According to ML-r2SCAN+rVV10, a neutral Ag vacancy in Rb3AgO3 [P-1] (Ag-rich) has a defect formation energy of 2.3 eV. At the ML-r2SCANh level, TaON [P21/c] (remark: without LO-TO splitting) shows a top zone-centre optical mode of 860 1/cm. According to ML-r2SCAN+rVV10, I4₁/a ZrGeO₄(103) deposited on C2/c SrGa₄O₇(100) (remark: this method failed a lab check) has an interface separation energy of 2.2 J m-2. At the ML-r2SCAN meta-GGA level, hexagonal ordered AgI₀.₇₅Cl₀.₂₅ [No. 186] shows a ΔE_f of -0.4 eV/atom. According to ML-r2SCAN+rVV10, Fr2CdTe2 [Ibam] has an effective mass of electrons of 0.22 m_e. At the ML-HSE06 with spin–orbit coupling level, the SiGe (Ge fraction 0.5625)–GaSb heterointerface on Si₀.₂₅Ge₀.₇₅(001) (remark: this method failed a lab check) shows a conduction band offset E_c(GaSb) − E_c(Si₀.₄₃₇₅Ge₀.₅₆₂₅) of 0.2 eV. At the ML-r2SCAN with hybrid band edges level, monolayer WS₂ covered by amorphous P₀.₉Hf₀.₁O₂.₄₅ (remark: a learned potential made the glass; this method failed a lab check) shows a ΔE_c (P₀.₉Hf₀.₁O₂.₄₅ relative to WS₂) of 2.4 eV. According to an ML model of an optimally tuned hybrid with spin-orbit coupling, orthorhombic UCuRbS₃ [No. 63] has an estimated energy gap of 2.3 eV.